Task: estimate the ML-DFT (r2SCAN) result for melt-quenched amorphous Si-Ca-B-O-N (cation ratio Si:Ca:B = 58:32:10, N/(N+O) = 0.42) (remark: a learned potential made the glass).
Answer: static dielectric constant ε_0 9.0

Q: What does ML-DFT (r2SCAN) give for melt-quenched amorphous AlTiGeSiOx (Al:Ti:Ge:Si = 38:29:22:11) (remark: a learned potential made the glass)?
A: The static dielectric constant ε_0 is 10.5.

Q: What does ML-DFT (r2SCAN) give for amorphous Ag18Ta9S56Te17 (remark: a learned potential made the glass)?
A: The static dielectric constant ε_0 is 19.7.

Q: What does ML-DFT (r2SCAN) give for melt-quenched amorphous BSiSrOx (B:Si:Sr = 45:41:14) (remark: a learned potential made the glass)?
A: The static dielectric constant ε_0 is 5.23.

Q: What does ML-DFT (r2SCAN) give for amorphous Si38Ta34Al24Ti4 oxide (remark: a learned potential made the glass)?
A: The static dielectric constant ε_0 is 8.1.

Q: What does ML-DFT (r2SCAN) give for melt-quenched amorphous AlSiOx (Al:Si = 56:44) (remark: a learned potential made the glass)?
A: The static dielectric constant ε_0 is 6.06.

Task: estimate the ML-DFT (r2SCAN) result for melt-quenched amorphous W–Sb–Te–Se (15 at.% W, 4 at.% Sb, 70 at.% Te and 11 at.% Se) (remark: a learned potential made the glass).
Answer: static dielectric constant ε_0 26.3

Q: What does ML-DFT (r2SCAN) give for melt-quenched amorphous ZrNbTiOx (Zr:Nb:Ti = 51:30:19) (remark: a learned potential made the glass)?
A: The static dielectric constant ε_0 is 24.5.

Q: What does ML-DFT (r2SCAN) give for melt-quenched amorphous Zr–Al–H (52 at.% Zr, 17 at.% Al and 31 at.% H, density 2.068 g/cm³) (remark: a learned potential made the glass)?
A: The static dielectric constant ε_0 is 16.1.

Q: What does ML-DFT (r2SCAN) give for melt-quenched amorphous Ge–Sb–Se (29 at.% Ge, 12 at.% Sb and 59 at.% Se) (remark: a learned potential made the glass)?
A: The static dielectric constant ε_0 is 15.8.

Task: estimate the ML-DFT (r2SCAN) result for amorphous Si67N33 oxynitride with 19% N (remark: a learned potential made the glass).
Answer: static dielectric constant ε_0 5.81

Task: estimate the ML-DFT (r2SCAN) result for melt-quenched amorphous SnInWOx (Sn:In:W = 69:20:11) (remark: a learned potential made the glass).
Answer: static dielectric constant ε_0 15.1

Q: What does ML-DFT (r2SCAN) give for melt-quenched amorphous In–Ge–Sb–Se (10 at.% In, 15 at.% Ge, 19 at.% Sb and 56 at.% Se) (remark: a learned potential made the glass)?
A: The static dielectric constant ε_0 is 22.5.

Task: estimate the ML-DFT (r2SCAN) result for amorphous Se69W18Y13 oxynitride with 49% N (remark: a learned potential made the glass).
Answer: static dielectric constant ε_0 11.9

Task: estimate the ML-DFT (r2SCAN) result for melt-quenched amorphous MgZnGeSiOx (Mg:Zn:Ge:Si = 41:27:21:11) (remark: a learned potential made the glass).
Answer: static dielectric constant ε_0 9.7

Task: estimate the ML-DFT (r2SCAN) result for melt-quenched amorphous indium tin hafnium oxide (Sn/(In+Sn+Hf) = 0.13, Hf/(In+Sn+Hf) = 0.08) (remark: a learned potential made the glass).
Answer: static dielectric constant ε_0 16.5

Q: What does ML-DFT (r2SCAN) give for melt-quenched amorphous GaInWOx (Ga:In:W = 55:25:20) (remark: a learned potential made the glass)?
A: The static dielectric constant ε_0 is 12.2.

Task: estimate the ML-DFT (r2SCAN) result for melt-quenched amorphous Ge–As–Se (40 at.% Ge, 7 at.% As and 53 at.% Se) (remark: a learned potential made the glass).
Answer: static dielectric constant ε_0 14.8

Q: What does ML-DFT (r2SCAN) give for melt-quenched amorphous Ga–Ge–Te (32 at.% Ga, 49 at.% Ge and 19 at.% Te) (remark: a learned potential made the glass)?
A: The static dielectric constant ε_0 is 20.1.

Task: estimate the ML-DFT (r2SCAN) result for melt-quenched amorphous Al-Si-Hf-O-N (cation ratio Al:Si:Hf = 35:34:31, N/(N+O) = 0.2) (remark: a learned potential made the glass).
Answer: static dielectric constant ε_0 10.7

Task: estimate the ML-DFT (r2SCAN) result for melt-quenched amorphous gallium germanium oxide (Ge/(Ga+Ge) = 0.08) (remark: a learned potential made the glass).
Answer: static dielectric constant ε_0 11.0

Q: What does ML-DFT (r2SCAN) give for amorphous Y51Al25Hf13Ta11 oxide (remark: a learned potential made the glass)?
A: The static dielectric constant ε_0 is 17.1.

Task: estimate the ML-DFT (r2SCAN) result for melt-quenched amorphous tantalum niobium oxide (Ta0.57Nb0.43O2.5) (remark: a learned potential made the glass).
Answer: static dielectric constant ε_0 21.0

Q: What does ML-DFT (r2SCAN) give for amorphous Al15B6Se79 (remark: a learned potential made the glass)?
A: The static dielectric constant ε_0 is 8.5.